Output of a DFT surrogate

When cubic Y2GeS4 [Fd-3m] (temp. 300 K) is calculated with ML-r2SCAN+rVV10, the tunnelling contribution as a percentage of thermal conductivity is 11.7.
When trigonal Ba3FeSb2O9 [P-3m1] (temp. 300 K) is calculated with ML-r²SCAN, the tunnelling contribution as a percentage of thermal conductivity is 9.6.
When AgCrZrS4 [Imma] (at 300 K) is calculated with ML-r²SCAN, the tunnelling contribution as a percentage of thermal conductivity is 9.9.
When rhombohedral magnesium aluminum telluride MgAl2Te4 [R-3m] (temp. 300 K) is calculated with ML-r²SCAN, the tunnelling contribution as a percentage of thermal conductivity is 1.2.
When orthorhombic strontium magnesium manganese telluride SrMgMnTe3 [Cmcm] (temp. 300 K) is calculated with ML-r2SCAN+rVV10, the tunnelling contribution as a percentage of thermal conductivity is 16.0.
We ran ML-r²SCAN on orthorhombic strontium calcium fluoride Sr3CaF8 [Pmm2] (temp. 300 K) and found that its tunnelling contribution as a percentage of thermal conductivity is 12.5.
We ran ML-r²SCAN on triclinic In9SnRh3Se2S18 [P1] (temp. 300 K) and found that its tunnelling contribution as a percentage of thermal conductivity is 8.8.
When BaNaScSe3 [Cmcm] (at 300 K) is calculated with ML-r2SCAN+rVV10, the tunnelling contribution as a percentage of thermal conductivity is 9.1.
When Mn2Cr3Co5Te3O26 [Pbam] (at 300 K) is calculated with ML-r2SCAN+U, the tunnelling contribution as a percentage of thermal conductivity is 6.3.
We ran ML-r²SCAN on cubic barium magnesium indium oxide Ba3Mg5In2O11 [F-43m] (temp. 300 K) and found that its tunnelling contribution as a percentage of thermal conductivity is 15.7.
When monoclinic potassium zinc chloride KZnCl3 [C2/m] (temp. 300 K) is calculated with ML-r2SCAN+U, the tunnelling contribution as a percentage of thermal conductivity is 36.3.
We ran ML-r²SCAN on monoclinic BaHf(PO4)2 [C2] (temp. 300 K) and found that its tunnelling contribution as a percentage of thermal conductivity is 21.7.
We ran ML-r2SCAN+rVV10 on Sr2CaSb2 [Cmc21] (at 300 K) and found that its tunnelling contribution as a percentage of thermal conductivity is 9.3.
When triclinic barium calcium tin selenide Ba2CaSnSe4 [P-1] (temp. 300 K) is calculated with ML-r2SCAN+rVV10, the tunnelling contribution as a percentage of thermal conductivity is 16.2.
We ran ML-r²SCAN on hexagonal dysprosium nickel indium selenide Dy3NiInSe7 [P63] (temp. 300 K) and found that its tunnelling contribution as a percentage of thermal conductivity is 22.8.
We ran ML-r2SCAN+U on La3CrGaSO7 [R-3] (at 300 K) and found that its tunnelling contribution as a percentage of thermal conductivity is 16.4.
When orthorhombic strontium zinc tungsten oxide Sr3Zn6W5O24 [Cmc21] (temp. 300 K) is calculated with ML-r²SCAN, the tunnelling contribution as a percentage of thermal conductivity is 42.3.
When monoclinic MnTeF4 [C2/m] (temp. 300 K) is calculated with ML-r2SCAN+rVV10, the tunnelling contribution as a percentage of thermal conductivity is 18.3.
We ran ML-r2SCAN+rVV10 on orthorhombic Hg15Sb5Se12S8Br5 [Cmmm] (temp. 300 K) and found that its tunnelling contribution as a percentage of thermal conductivity is 35.7.
When tetragonal bismuth platinum oxide Bi2PtO4 [P4/ncc] (temp. 300 K) is calculated with ML-r²SCAN, the tunnelling contribution as a percentage of thermal conductivity is 6.2.
We ran ML-r²SCAN on tetragonal potassium zinc oxide K2Zn2O3 [P43212] (temp. 300 K) and found that its tunnelling contribution as a percentage of thermal conductivity is 25.2.
When Ca2GaB3S12 [R3] (at 300 K) is calculated with ML-r²SCAN, the tunnelling contribution as a percentage of thermal conductivity is 26.1.
When triclinic CrCoSbF6 [P-1] (temp. 300 K) is calculated with ML-r2SCAN+U, the tunnelling contribution as a percentage of thermal conductivity is 29.2.
We ran ML-r²SCAN on monoclinic Ba4La4TbB7O22 [P2] (temp. 300 K) and found that its tunnelling contribution as a percentage of thermal conductivity is 32.4.